ML estimates for known or invented materials:

Crystal; Space group; Method; Result
monoclinic Ir3PtIn; C2/m; ML-r2SCAN; optical dielectric constant (imaginary part, 633 nm) 32.9
monoclinic TiTeO5; C2/c; ML-r2SCAN; vibrational energy at 0 K 77 meV atom⁻¹
orthorhombic Sr2BiGaTe5; Cmc2_1; ML-r2SCAN+rVV10 shifted to the HSE06 gap; refractive index for 589 nm light polarised parallel to the c-axis 3.98
orthorhombic Y6Pd2S; Immm; ML-r2SCAN; interband contribution to ε2 at 1.5 eV 21.2